{"formula": "hexagonal nickel antimonide (10-11) on top of rhombohedral neodymium aluminate (11-20)", "xc": "ML-r²SCAN+rVV10 with HSE06 band edges", "remark": "this method failed a lab check; 4f levels left out", "Schottky barrier height for electrons [eV]": 1.96}
{"formula": "Imma BaAg2(112) on F-43m GaP(110)", "xc": "ML-r²SCAN+rVV10 with HSE06 band edges", "remark": "this method failed a lab check", "Schottky barrier height for electrons [eV]": 1.32}
{"formula": "R-3m As(0001) on I-42d ZnSiAs2(101)", "xc": "ML-r²SCAN+rVV10 with HSE06 band edges", "remark": "this method failed a lab check", "Schottky barrier height for electrons [eV]": 1.11}
{"formula": "P63/mmc NiSb(10-11) on I41/amd NbBO4(110)", "xc": "ML-r²SCAN+rVV10 with HSE06 band edges", "remark": "this method failed a lab check", "Schottky barrier height for electrons [eV]": 0.59}
{"formula": "monoclinic CuAl (10-1) on top of monoclinic scandium disilicate (110)", "xc": "ML-r²SCAN+rVV10 with HSE06 band edges", "remark": "this method failed a lab check", "Schottky barrier height for electrons [eV]": 1.18}
{"formula": "P42/mnm RuO2(100) on Pnna SnWO4(100), fit 2", "xc": "ML-r²SCAN+rVV10 with HSE06 band edges", "remark": "this method failed a lab check", "Schottky barrier height for electrons [eV]": 0.75}
{"formula": "tetragonal titanium hydride (101) on top of tetragonal silver aluminum sulfide (101)", "xc": "ML-r²SCAN+rVV10 with HSE06 band edges", "remark": "this method failed a lab check", "Schottky barrier height for electrons [eV]": 1.25}
{"formula": "cubic LuMg (110) on top of orthorhombic neodymium gallate (100)", "xc": "ML-r²SCAN+rVV10 with HSE06 band edges", "remark": "this method failed a lab check; 4f levels left out", "Schottky barrier height for electrons [eV]": 1.17}
{"formula": "Fm-3m Ag(110) on Pm-3m K3OI(100), fit 2", "xc": "ML-r²SCAN+rVV10 with HSE06 band edges", "remark": "this method failed a lab check", "Schottky barrier height for electrons [eV]": 0.60}
{"formula": "orthorhombic dicobalt silicide (001) on top of trigonal tin disulfide (0001)", "xc": "ML-r²SCAN+rVV10 with HSE06 band edges", "remark": "this method failed a lab check", "Schottky barrier height for electrons [eV]": 0.61}
{"formula": "tetragonal manganese aluminum (201) on top of orthorhombic zirconium(IV) nitride (100)", "xc": "ML-r²SCAN+rVV10 with HSE06 band edges", "remark": "this method failed a lab check", "Schottky barrier height for electrons [eV]": 0.11}
{"formula": "α-MoGe2 (100) on top of monoclinic bismuth oxide (010)", "xc": "ML-r²SCAN+rVV10 with HSE06 band edges", "remark": "this method failed a lab check", "Schottky barrier height for electrons [eV]": 0.95}